Machine-learning estimates, not calculations

1. aluminum arsenide, interstitial zirconium (Zr_i) diffusion, q = 0: ML-predicted DFT-HSE06 migration barrier 1.94 eV
2. C-type yttria, defect pair of aluminum replacing yttrium and tantalum replacing yttrium: ML-predicted DFT-HSE06 (remark: shallow levels aren't counted) transition level above valence band (0/-1) 5.19 eV
3. cubic copper(I) oxide (space group Pn-3m), defect pair of a copper-site vacancy and interstitial iron: ML-predicted DFT-HSE06 binding energy (positive if they attract) (Fermi level at the conduction band's bottom) 1.44 eV
4. 2H-tungsten diselenide, defect pair of magnesium replacing tungsten and antimony replacing tungsten: ML-estimated DFT-HSE06 binding energy (positive if they attract) (Mg_W(0) + Sb_W(-1) → Mg_W–Sb_W(-1)) 0.41 eV
5. anatase (titania), defect pair of lithium replacing titanium and silicon replacing titanium: estimated DFT-HSE06 binding energy (positive if they attract) (Li_Ti(-1) + Si_Ti(0) → Li_Ti–Si_Ti(-1)) 0.6 eV
6. orthorhombic disilicon dinitride oxide (space group Cmc21), defect pair of an oxygen-on-nitrogen antisite and interstitial chromium: ML-estimated DFT-HSE06 binding energy (positive if they attract) (O_N(-1) + Cr_i(-1) → O_N–Cr_i(-2)) 1.93 eV
7. 2H-tungsten disulphide (space group P63/mmc), defect pair of boron replacing tungsten and nitrogen replacing sulfur: estimated DFT-HSE06 (remark: shallow levels aren't counted) transition level above valence band (0/-1) 0.36 eV
8. wurtzite ZnO (space group P63mc), As on O's site next to Li on Zn's site: ML-estimated DFT-HSE06 (remark: shallow levels aren't counted) transition level above valence band (+1/0) 1.05 eV